Estimates for ideal, clean interfaces

According to surrogate r²SCAN+rVV10, NiAs(10-11) on cubic C(100) (remark: this method failed a lab check: work of separation) has a work of separation of 3.61 J/m².

According to surrogate r²SCAN+rVV10, Ag(100) on AlB2-type YSi2(11-20) has a work of separation of 1.64 J/m².

At the surrogate r²SCAN+rVV10 level, P63/mmc Be(0001) on Pnma GeSe(001) (remark: this method failed a lab check: work of separation) shows a work of separation of 0.59 J/m².

At the surrogate r²SCAN+rVV10 level, MgCu2(111) on SnO2(101) (remark: this method failed a lab check: work of separation) shows a work of separation of 2.79 J/m².

At the surrogate r²SCAN+rVV10 level, Fm-3m Pd(100) on P4/mmm K2PtCl4(001) (remark: this method failed a lab check: work of separation) shows a work of separation of 0.28 J/m².

At the surrogate r²SCAN+rVV10 level, TiAl(001) on Co2MnSi(111) shows a work of separation of 5.23 J/m².

At the surrogate r²SCAN+rVV10 level, Sb2TeSe2(0001) on Tl2PtCl6(111) shows a work of separation of 0.36 J/m².

According to surrogate r²SCAN+rVV10, Pd4Se(100) on fcc Co(100) has a work of separation of 3.58 J/m².